Output of a DFT surrogate:

According to ML-r2SCAN meta-GGA, Cd on AlP(110) has an interface energy of 0.87 J/m².

According to ML-r2SCAN meta-GGA, a film of Nb3Sn on β-Ga2O3 (001) has an interface energy of -0.11 J/m².

At the ML-r2SCAN meta-GGA level, ScCu on InAlP2(110) shows an interface energy of -1.17 J/m².

At the ML-r2SCAN meta-GGA level, a film of NiGe on In2AsP (110) shows an interface energy of 0.97 J/m².

According to ML-r2SCAN meta-GGA, a film of RhTe2 on AlP (001) has an interface energy of 0.75 J/m².

At the ML-r2SCAN meta-GGA level, a film of Ni4B3 on BeTe (001) shows an interface energy of 1.52 J/m².

At the ML-r2SCAN meta-GGA level, a film of Y2Au on AlN (000-1) shows an interface energy of 1.21 J/m².

According to ML-r2SCAN meta-GGA, a film of YNi on Cd2SeTe (110) has an interface energy of -1.13 J/m².

At the ML-r2SCAN meta-GGA level, a film of Nb2Se3 on BeTe (110) shows an interface energy of 0.72 J/m².

According to ML-r2SCAN meta-GGA, a film of Zr3Au on Si (001), with segregated Sn has an interface energy of -0.23 J/m².

According to ML-r2SCAN meta-GGA, a film of Ti5Si3 on ZnO (000-1) has an interface energy of -2.13 J/m².

At the ML-r2SCAN meta-GGA level, LaOs2 on β-Ga2O3(100) shows an interface energy of -2.99 J/m².